Machine-learning estimates, not calculations

ML-predicted HSE06 run on corundum (Al2O3), Ga–Li defect pair (Ga_Al–Li_Al) finished: binding energy (positive if they attract) (Fermi level at the valence band's top) = -0.2 eV